Rough figures, taken from calculations and perturbed at random

- ZrO2 [P42/nmc], B migration by the interstitial mechanism, tetragonal, charge +3: approximate r2SCAN (remark: With this defect the whole of the smaller supercell can distort from the tetragonal structure, and fall in r2SCAN by 0.2 eV) migration barrier (within the (0 0 1) plane) 1.63 eV
- 3C-SiC, Sn in interstitial configuration in charge state +4: approximate r2SCAN kinetic barrier to long-range diffusion (in all three dimensions) 5.33 eV
- MoS2 [P63/mmc], migration of interstitial Li, bulk 2H, charge +1: approximate HSE06 migration barrier (within the (0 0 1) plane) 1.2 eV
- ZrSiO4, +1 state of In on interstitial sites, zircon-type: approximate HSE06 energy barrier for diffusion (excluding formation) (along [0 0 1]) 0.22 eV
- bcc W, substitutional Cr on the W sublattice diffusing with a W vacancy: approximate r2SCAN (remark: The final single points moved r2SCAN's barrier by +0.25 eV, so it depends on the k-points, or on which electronic state a run finds) rate-limiting migration barrier (in all three dimensions) 2.08 eV
- hafnon, HfSiO4, interstitial Be atom carrying total charge +2: approximate r2SCAN diffusion barrier (along [0 0 1]) 0.42 eV
- LiTaO3 [R3c], migration of interstitial hafnium, rhombohedral, charge +4: approximate r2SCAN energy barrier for diffusion (excluding formation) (within the (0 0 1) plane) 4.9 eV
- litharge-type SnO, Cl_O with a neighbouring V_O carrying total charge +3: approximate HSE06 (remark: The lowest form's or the saddle's largest moves, in the smaller cell and then in HSE06, add up to over 0.8 Å, so HSE06's value is less sure) migration barrier (within the (0 0 1) plane) 1.29 eV
- LaAlO3 [R-3c], H interstitial [+1], rhombohedral: approximate HSE06 activation energy for migration (in all three dimensions) 0.17 eV
- HfO2 [P21/c], vanadium migration by the interstitial mechanism, monoclinic, charge +2, unpaired electrons: 3: approximate DFT (r2SCAN) [1 0 1] migration barrier 2.59 eV
- BN, Zr substituting B and migrating via a B vacancy in charge state -2, zinc-blende: approximate HSE06 kinetic barrier to long-range diffusion (in all three dimensions) 4.83 eV
- YOF [R-3m], W_int, q = +6, rhombohedral: approximate r2SCAN (remark: r2SCAN's barrier changed by -1.82 eV from the smaller supercell to the larger, so it may not be converged in the cell's size; In r2SCAN another form that isn't compact lies up to 0.2 eV below the one that the barrier counts from; In r2SCAN the search met a form with two or more host atoms on other elements' sites, 4.0 eV under the path's top; The r2SCAN search in 96 sites also met a path whose top is at only about 1.3 eV; The lowest form's or the saddle's largest moves, in the smaller cell and then in HSE06, add up to over 0.8 Å, so HSE06's value is less sure) migration barrier (within the (0 0 1) plane) 1.77 eV
- GeO2, +4 state of diffusing Si interstitials, α-quartz: approximate r2SCAN (remark: The lowest form's or the saddle's largest moves, in the smaller cell and then in HSE06, add up to over 0.8 Å, so HSE06's value is less sure) migration barrier (along [0 0 1]) 1.59 eV
- CoSi2 [Fm-3m], Sn migration by the vacancy mechanism, fluorite-type, on Co's site, paired with a vacancy of Co: approximate r2SCAN (remark: In r2SCAN the search met a form with two or more host atoms on other elements' sites, 1.5 eV under the path's top) kinetic barrier to long-range diffusion (in all three dimensions) 2.9 eV
- ZnSe, Cu atom at an interstitial site, q = +1, zinc-blende: approximate HSE06 hopping barrier for long-range diffusion (in all three dimensions) 0.58 eV
- Y2O3 [Ia-3], interstitially diffusing Hf carrying total charge +4, bixbyite: approximate HSE06 (remark: r2SCAN's barrier changed by -0.49 eV from the smaller supercell to the larger, so it may not be converged in the cell's size; In r2SCAN a form with the displaced host atom further from the guest, or the host further rearranged, lies up to 0.4 eV below the lowest compact form) diffusion barrier (in all three dimensions) 1.65 eV
- bcc Ta, vacancy-mediated vanadium diffusion on the Ta sublattice: approximate r²SCAN barrier to long-range migration in three dimensions 1.46 eV